Estimates, from a fitted model

Each compound, then its ML-estimated volume per atom [Å³ per atom]
scandium sulfide (Sc2S) (Pn-3m) 19.7
intermetallic Nb4Co4Bi 15.2
Sm2AsFeO6 12.2
O3Re0.2W0.8 13.9
samarium praseodymium lithium germanide (Sm0.96Pr0.04LiGe2) (Pnma) 20
Sb1.94Ni0.06S3 24
SbAsCl8O 27
gadolinium zinc gallium selenide (Gd2Zn3Ga4Se12) (C2/m) 25
MgZnTb0.1Fe3.9S8 18.8
SrCuB2O5 11.8
Mn3Bi2Sb4S12 23
Au2O11Sm6Te 15.5
cerium lanthanum cadmium arsenide (Ce2.55La0.45Cd2As6) 24
niobium thallium chloride (Nb3Tl2Cl9) 25
Zn3As2O5Cl2 17.3
lanthanum chromium bromide (La5Cr3Br) 28
GePSe4 27
Cs4Zn8AgSbAs6 26
intermetallic Ce2Ti5Pb 22
NdLa5NiO10 14.6
strontium copper sulfide (Sr3Cu2S2) 25
In0.7H12Au1.3Se3N6Cl6 15.4
Na3Sb2N2O6F7 13.8
YbAs4Ir6 (P-6m2) 15.7